formula & symmetry & theory & remark & result \\
\hline
Fe6Cu2Al & R-3, no. 148 & ML-DFT (r2SCAN) & - & states at the Fermi level 0.545 per eV per atom \\
SrLa2Fe6Si6 & I4/mmm, no. 139 & ML-DFT (r2SCAN) & - & highest plasma frequency 2.07 eV \\
NdNi2Si2 & I4/mmm & ML-DFT (r2SCAN) & - & interband ε2 (3 eV) 10.4 \\
Ir2CoGa3 & P4/mmm, no. 123 & ML-DFT (r2SCAN) & - & sunlight absorbed by an opaque piece 47.1 % \\
Pmmn CrSBr(001) on P4/nmm BaHBr(101), fit 4 & - & ML-r2SCAN+rVV10 with HSE06 band edges & - & conduction offset (film less substrate) -3.09 eV \\
Ba2ScAg3Ge4 & P3m1, no. 156 & ML-DFT (r2SCAN) & probably metallic, and in good metals electrons carry most of the heat & minimum lattice thermal conductivity 0.536 W/(m K) \\
Ag2CuSnTe4 & I-4, no. 82 & ML-DFT (r2SCAN) & - & states at Fermi level 0.547 per eV per atom \\
AgBi(MoO4)2 & R-3, no. 148 & ML-DFT (r2SCAN) & - & minimum lattice thermal conductivity 0.629 W/(m K) \\
Mg8B5N10Br & Pm, no. 6 & ML-DFT (r2SCAN) & - & Debye temperature of the mean phonon frequency 997 K \\
Rb2PdO2 & Immm, no. 71 & ML-DFT (r2SCAN) & - & electron Frohlich coupling 4.4 \\
GaHgOF3 & P3121, no. 152 & ML-r2SCAN+SOC & - & valence spin splitting coefficient α 0.1292 eV Å \\
monoclinic molybdenum ditelluride (001)/NdSF(001) & - & ML-r2SCAN+rVV10 with HSE06 band edges & this method failed a lab check; 4f levels left out & hole barrier 1.93 eV \\
Rb2PtC2(11-20)/calcium magnesium nitride (10-11) interface, coincidence cell 2 & - & ML-r2SCAN+rVV10 & - & interface dipole -0.60 eV \\
Ti3Au4Ga2 & P-3m1, no. 164 & ML-DFT (r2SCAN) & - & resistivity times mean free path along worst axis 30.9 ×10⁻¹⁶ Ω m² \\
LaPtSi6 & Pm, no. 6 & ML-DFT (r2SCAN) & - & absorption of a small sphere in water (400 to 700 nm) 10.0 μm²/μm³ \\
ZnAs2H19NF12 & P1 & ML-r2SCAN+rVV10 & - & distance to the next conduction band 0.57 eV \\